# Learned estimates of DFT results for known or invented materials (not simulated directly)

ML-r2SCAN+rVV10 gives MgO$_{2}$H$_{2}$(0001) on a SrAu$_{2}$O$_{4}$(100) substrate (remark: this method failed a lab check) a work of separation (WoS) of 0.74 J/m2.

ML-r2SCAN meta-GGA gives La in Pd at 650 K a free energy change per solute atom on segregation from the bulk to grain boundaries of -0.93 eV.

ML-r2SCAN+rVV10 predicts that amorphous Co85Hf15 oxide (remark: a learned potential made the glass) has a dens. of 6.60 g/cm³.

ML-r2SCAN meta-GGA predicts that O in Ir at 750 K has a free energy change per solute atom on segregation from the bulk to grain boundaries of -1.36 eV.

ML-r2SCAN+rVV10 gives K$_{2}$Sc$_{2}$Mn$_{2}$Te$_{3}$Se$_{3}$ (Cmcm) a formation energy of -1.36 eV per atom.

ML-HSE06 hybrid DFT gives a Ca dopant on a Re site in Re$_{2}$O$_{7}$ (P2$_{1}$/m) (remark: further charges may be stable) an ε(+1/0) − E$_{v}$ of 1.95 eV.

ML-r2SCAN+rVV10 gives Ta-Al-Ti-O glass (cation ratio Ta:Al:Ti = 43:35:22) (remark: a learned potential made the glass) a dens. of 5.73 g/cm³.

ML-HSE06 hybrid DFT gives Al on Pb's site in BaPbF6 (R-3) (remark: further charges may be stable) an ε(0/−1) − E$_{v}$ of 1.95 eV.

ML-r2SCAN+rVV10 gives CuMgGaTe$_{3}$ (010) (Cm) (from the bulk band edges) an ionisation energy of 4.79 eV.

an ML model of the study of adsorption in HSE06+D4 (starting from r2SCAN+rVV10's structures) gives the (110) surface of Cu3Al (Fm-3m) a S adsorption energy (HSE06+D4) of -1.67 eV.

ML-r2SCAN meta-GGA predicts that TiZn3Sn2Bi6O24 (C2/c) has an estimated band gap E$_{g}$ of 0.25 eV.

ML-r2SCAN meta-GGA gives m-Nb$_{12}$O$_{29}$ an estimated band gap E$_{g}$ of 0.00 eV.

ML-r2SCAN+rVV10 predicts that MgTlAs (P4/nmm) has an elastic shear modulus of 14.5 GPa.

ML-HSE06 hybrid DFT gives BiYSe$_{3}$ (10$\bar{1}$) (P2$_{1}$/m) (from the bulk band edges) an ionisation energy of 5.90 eV.

an ML model of a dielectric-dependent hybrid+SOC predicts that LaScO3/YSc0.75In0.25O3 on BiScO3(001) (remark: this method failed a lab check) has a VBO (LaScO$_{3}$ − YSc$_{0.75}$In$_{0.25}$O$_{3}$) of 0.00 eV.

ML-HSE06+SOC gives an AlGaAs (93.75% Al)/In$_{0.4375}$Al$_{0.4375}$Ga$_{0.125}$P heterostructure grown on In$_{0.625}$Al$_{0.375}$As(001) (remark: this method failed a lab check) a CBO (In$_{0.4375}$Al$_{0.4375}$Ga$_{0.125}$P − Al$_{0.9375}$Ga$_{0.0625}$As) of -0.03 eV.

ML-r2SCAN with HSE06 band edges gives a S dopant on a N site in MgCN$_{2}$ (P6$_{3}$/mmc) (under the most favorable growth conditions for the defect) (remark: further charges may be stable) a defect formation energy E^f for a mid-gap Fermi level of 4.63 eV.

ML-r2SCAN+rVV10 predicts that Ta-Ti-Al-O glass (cation ratio Ta:Ti:Al = 68:24:8) (remark: a learned potential made the glass) has a dens. of 6.59 g/cm³.

ML-r2SCAN meta-GGA gives Cr3Si on Ga2AsP(110) a specific interfacial energy of 2.00 J/m2.

ML-r2SCAN meta-GGA gives the Mg impurity in Ru at T = 800 K a free energy change per solute atom on segregation from the bulk to grain boundaries of -0.56 eV.

ML-r2SCAN meta-GGA gives YSc$_{3}$Zn$_{8}$ (P3m1) an elastic shear modulus of 54 GPa.

an ML model of a dielectric-dependent hybrid+SOC gives a β-Al$_{1.5}$In$_{0.25}$Ga$_{0.25}$O$_{3}$/β-Al$_{1.25}$In$_{0.5}$Ga$_{0.25}$O$_{3}$ heterostructure grown on β-Al$_{0.25}$Ga$_{1.75}$O$_{3}$(010) (remark: this method failed a lab check) a VBO (β-Al$_{1.5}$In$_{0.25}$Ga$_{0.25}$O$_{3}$ − β-Al$_{1.25}$In$_{0.5}$Ga$_{0.25}$O$_{3}$) of -0.06 eV.

ML-r2SCAN meta-GGA predicts that ZnAl$_{2}$Te$_{4}$ (P4/m) has an optical permittivity ε$_{opt}$ of 6.96.

ML-r2SCAN, quasi-harmonic to first order predicts that Ni$_{4}$Pd$_{11}$In (I4/mmm) has a r²SCAN orientation-averaged coefficient of linear thermal expansion at room temperature of 12.9 ppm/K.